Surrogate-model predictions

| compound | system | method | binding energy (positive if they attract) (Sn_Al(+1) + Cu_i(+3) → Sn_Al–Cu_i(+4)) [eV] |
|---|---|---|---|
| sapphire (Al$_{2}$O$_{3}$) | aluminum-site tin next to a copper interstitial (Sn$_\text{Al}$–Cu$_\text{i}$) | surrogate HSE06 hybrid DFT | -1.39 |